Estimated by a model fitted to DFT

L21 Co₂FeAl(100)/orthorhombic Y₃Ge₅(001) interface / surrogate r²SCAN+rVV10 / work of separation 4.57 J/m²
Ce(001) on top of ZrO₂(001) (baddeleyite structure) / surrogate r²SCAN+rVV10 (remark: this method failed a lab check: a work of adhesion's change between two substrates) / work of separation 2.09 J/m²
Pm-3n V3Si(110) on P6/mmm NbB2(0001) / surrogate r²SCAN+rVV10 / work of separation 6.28 J/m²
cubic BaSnO₃(110)/monoclinic HfSe₃(10-1) interface / surrogate r²SCAN+rVV10 / work of separation 0.89 J/m²
Fm-3m Fe3Si(110) on Fm-3m Pt(100) / surrogate r²SCAN+rVV10 / work of separation 5.27 J/m²
Fm-3m Ar(100) on Pnma Sb2S3(100) / surrogate r²SCAN+rVV10 / work of separation 0.13 J/m²
Pm-3n Nb3Au(100) on Fm-3m YN(100) / surrogate r²SCAN+rVV10 (remark: this method failed a lab check: work of separation) / work of separation 2.05 J/m²
tetragonal CuAlSe₂(110)/tetragonal BaTiO₃(110) interface / surrogate r²SCAN+rVV10 / work of separation 1.41 J/m²
rhombohedral As(0001)/hexagonal perovskite Ba₅Nb₄O₁₅(0001) interface / surrogate r²SCAN+rVV10 (remark: this method failed a lab check: work of separation) / work of separation 0.34 J/m²
Ce(001) on top of Pd-ended PdCoO₂(0001) (delafossite type) / surrogate r²SCAN+rVV10 (remark: this method has passed no lab check, and failed one on pairs that react) / work of separation 4.87 J/m²
trigonal Nd₂O₂Se(0001)/rhombohedral InF₃(0001) interface / surrogate r²SCAN+rVV10 / work of separation 1.05 J/m²
hexagonal Ni₃N(10-11)/rhombohedral HgIn(11-20) interface / surrogate r²SCAN+rVV10 / work of separation 3.04 J/m²
Pnnm Pd2B(010) on R-3 CaPtF6(01-12) / surrogate r²SCAN+rVV10 (remark: this method failed a lab check: work of separation) / work of separation 0.84 J/m²
tetragonal HfH₂(101)/tetragonal InPS₄(100) interface / surrogate r²SCAN+rVV10 (remark: this method failed a lab check: work of separation) / work of separation 1.05 J/m²
AlB2-type YSi₂(10-11)/hexagonal Zr(10-10) interface / surrogate r²SCAN+rVV10 / work of separation 3.25 J/m²
rhombohedral NdAlO₃(10-14)/cubic AlP(110) interface / surrogate r²SCAN+rVV10 / work of separation 1.66 J/m²
hexagonal Ti₂InN(0001)/rhombohedral Al₂O₃(11-23) interface / surrogate r²SCAN+rVV10 (remark: this method failed a lab check: work of separation) / work of separation 2.51 J/m²
Ir(111) on Nb2O5(100) (B-type pentoxide structure) / surrogate r²SCAN+rVV10 (remark: this method failed a lab check: a work of adhesion's change between two substrates) / work of separation 1.26 J/m²
Ce(111) on top of ZrSi(210) (FeB type) / surrogate r²SCAN+rVV10 (remark: this method has passed no lab check, and failed one on pairs that react) / work of separation 2.66 J/m²
cubic LaRu₂(110)/B2 VTc(100) interface / surrogate r²SCAN+rVV10 / work of separation 5.11 J/m²
rock-salt LiF(100)/tetragonal ZnGa₂Se₄(100) interface / surrogate r²SCAN+rVV10 / work of separation 0.12 J/m²
Sr(001) on top of Li₂SiO₃(100) (lithium metasilicate type) / surrogate r²SCAN+rVV10 (remark: this method failed a lab check: a work of adhesion's change between two substrates) / work of separation 0.34 J/m²
pyrochlore Bi₂Ir₂O₇(111)/hexagonal Ru(0001) interface / surrogate r²SCAN+rVV10 / work of separation 3.08 J/m²
orthorhombic Gd₃NbO₇(010)/rhombohedral KPrO₂(10-14) interface / surrogate r²SCAN+rVV10 / work of separation 1 J/m²